These calculated values have been blurred a little, so none is exact

| Compound | Case | Theory | Binding energy with the Fermi level at the conduction band's bottom [eV] |
|---|---|---|---|
| monoclinic HfO2 | C on the O sublattice adjacent to one Lu atom in place of a host Hf atom | approximate HSE06 | -0.61 |